# Output of a DFT surrogate for known or invented materials

At the ML-r2SCAN+rVV10 with HSE06 band edges level, Cr(110) in contact with YAlO3(100) (orthorhombic perovskite structure) shows a φ_Bn of 2.74 eV.